Machine-learning estimates, not calculations

rutile SnO2, Ta_Sn-F_i pair by surrogate HSE06 => binding energy (positive if they attract) (Fermi level at the valence band's top) 0.05 eV
β-Ga2O3 (C2/m), Al on Ga's site next to interstitial vanadium (V, which isn't a vacancy) by estimated HSE06 => pairing energy for (Al<sub>Ga</sub>-vanadium<sub>i</sub>)<sup>•</sup> from Al<sub>Ga</sub><sup>×</sup> + vanadium<sub>i</sub><sup>•</sup> (energy cost of separating the pair) 0 eV
alpha-Al2O3 (R-3c), complex of a chlorine atom occupying an oxygen site and niobium in place of one aluminum atom by ML-HSE06 => pair binding energy (Cl_O(-1) + Nb_Al(-1) → Cl_O–Nb_Al(-2)) 1.81 eV
InGaZnO4 (P2/m), O_i defect with a single Se atom replacing O as its nearest neighbour, an ordered alloy by surrogate HSE06 => binding energy (positive if they attract) (Se_O(+3) + O_i(+1) → Se_O–O_i(+4)) 0.88 eV
wurtzite ZnO, N atom occupying an O site paired with an extra, interstitial Co atom by ML-predicted HSE06 => binding energy of the neutral pair 1.98 eV
zinc-blende GaSb, Mo on Ga's site next to a vacancy of Ga by surrogate HSE06 => binding energy (positive if they attract) (Mo_Ga(+1) + v_Ga(-1) → Mo_Ga–v_Ga(0)) 0.41 eV
2H-AlN, Li_Al-Mo_Al pair by ML-estimated HSE06 => binding energy (attraction positive) for Li_Al(-2) + Mo_Al(0) → Li_Al–Mo_Al(-2) 0.28 eV
monoclinic HfO2, interstitial H next to interstitial Ni by estimated HSE06 => energy released by the reaction H_i(-1) + Ni_i(-2) → H_i–Ni_i(-3) 0.05 eV